formula; symmetry; case; functional; remark; result
Cs₂UTaMnS₆; C2/m; -; ML-r²SCAN+rVV10; -; m_h* 3.9 m0
AgAu₃; P6̄2m; -; ML-r2SCAN; -; room-temperature resistivity 3.78 μΩ-cm
Na₂HgGeTe₃Se; Cm; (0 2 1) slab; ML-RPBE; -; H adsorption energy (RPBE) 0.60 eV
Zn₄NbPa₃As₁₆O₄₈; P1; -; ML-r2SCAN; -; bulk elastic modulus 41.5 GPa
rhombohedral MnTiO₃ (011̄2) with a MAX-phase Ti₂AlN (0001) overlayer; -; -; ML-r²SCAN+rVV10 with HSE06 band edges; this method failed a lab check; Schottky barrier to the conduction band 0.84 eV
monolayer WSSe (S side down) on Al(110); -; -; ML-r²SCAN+rVV10 with HSE06 band edges; this method failed a lab check; Schottky barrier to the conduction band 0.31 eV
Ra₃CeSe₇; Imm2; diffusion of interstitial Ce, ion charge: 1, path: the easiest; ML-HSE06 on a learned potential's paths; -; migration barrier E_m 0.93 eV
Nb (110)–N-terminated tungsten carbide-type TaN (101̄2) interface; -; -; ML-r²SCAN+rVV10; this method failed a lab check; reversible work per unit area to separate the interface into two free surfaces 4.01 J m⁻²
Ru (0001)–B-terminated W₂B (001) interface; -; -; ML-r²SCAN+rVV10; this method failed a lab check; reversible work per unit area to separate the interface into two free surfaces 5.20 J m⁻²
CoRu deposited on a-SiO₂; -; -; ML-r2SCAN; a learned potential made the glass; work per unit area to separate the interface without relaxation 0.84 J m⁻²
YAu₂B₂C; I4/mmm; -; ML-r2SCAN; -; unscreened plasma frequency 5.30 eV
Ni2Ge on GaSb(110); -; -; ML-r2SCAN; -; interfacial energy γ 0.83 J m⁻²